All values below are estimates from a machine-learned model of what the named method would give, not calculations or measurements. Some random noise has been added.

The table lists the ML-predicted HSE06 neutral-state binding energy for an extra N atom between lattice sites directly beside the Co-on-Ge substitution in SiGe (F-43m) as 1.4 eV.
In this work, the neutral-pair binding energy for one O atom in an interstitial position and interstitial Mn on neighbouring sites in SiGe, ordered as zinc blende (the real alloy is random) at the ML-predicted HSE06 level is about 0.19 eV.
For a single Nb interstitial bound to a vacancy whose nearest neighbours include two Si in germanium (remark: all defects neutral), the ML-predicted HSE06 interstitial-to-cluster binding energy is 3.8 eV.
Modelling a vacancy whose nearest neighbours include one Se and one Be in Si (Fd-3m) (remark: all defects neutral) with ML-predicted HSE06, one finds that the overall binding energy is 4.5 eV.
Next is Zn at a site normally held by Si and B at a site normally held by Si on neighbouring sites in silicon (remark: all defects neutral), where ML-predicted HSE06 puts the defect-pair binding energy at 0.60 eV.
We consider a pair of adjacent defects in silicon comprising N substituting for Si and the Hf interstitial, for which the ML-predicted HSE06 defect-pair binding energy (all species neutral, positive for attraction) is about 2.7 eV.
Entry for Al at a site normally held by Ge paired with Cl occupying one Ge site at nearest-neighbour distance in germanium: ML-predicted HSE06 binding energy (cost of moving the two defects far apart, all species neutral) = about 1.3 eV.
The interstitial binding energy (relative to the existing neutral cluster and a distant neutral interstitial, positive if bound) for silicon containing an extra Hf atom between lattice sites attached to a vacant site bordered by four Zn in substitutional positions, according to ML-predicted HSE06, is 2.5 eV.
Our ML-predicted HSE06 estimate of the defect binding energy (pair and separate parts all uncharged, positive means bound) for a substitutional Al atom and Pt occupying one Ge site on neighbouring sites in Ge (Fd-3m) is about 0.6 eV.
Using ML-predicted HSE06, we find that the interstitial trapping energy for Si (Fd-3m) containing an extra Mo atom between lattice sites attached to the vacancy-centred InV cluster (remark: all defects neutral) is about 2.2 eV.
For the pair binding energy (energy of the isolated neutral defects minus that of the neutral pair) of a complex of the Pt_Ge substitutional defect and an interstitial Pt atom at nearest-neighbour separation in SiGe, ML-predicted HSE06 yields 1.61 eV.
Property: total complex binding energy (summed formation energies of the neutral constituents minus that of the neutral cluster); system: a monovacancy with two C and one Be substituted in its first shell in silicon; ML-predicted HSE06 value: 2.0 eV.
In this work, the interstitial binding energy (relative to the existing neutral cluster and a distant neutral interstitial, positive if bound) for one N atom in an interstitial position bound to the Ga2V complex in Ge (Fd-3m) at the ML-predicted HSE06 level is 4.04 eV.
In the case of an extra Ag atom between lattice sites held at the S4V cluster in Si (Fd-3m) (remark: all defects neutral), the incremental interstitial binding energy from ML-predicted HSE06 is about 2.0 eV.
Based on ML-predicted HSE06, the binding energy (cost of moving the two defects far apart, all species neutral) for S at a site normally held by Si and As at a site normally held by Si in adjacent positions in the silicon lattice is estimated at about 1.0 eV.
Result for the vacancy-dopant cluster Se4V in silicon, ML-predicted HSE06 level, cluster binding energy (isolated neutral vacancy and dopants minus the neutral cluster): 10.9 eV.
The ML-predicted HSE06 functional places the defect-pair binding energy (all species neutral, positive for attraction) for a defect pair in SiGe with Ag substituting for Si next to substitutional La on the Si site at 0.64 eV.
When silicon containing interstitial Al and Ge on the Si sublattice as nearest neighbours is treated with ML-predicted HSE06, the pair stabilization energy (energy saved by combining two neutral defects into a neutral complex) is about 0.4 eV.
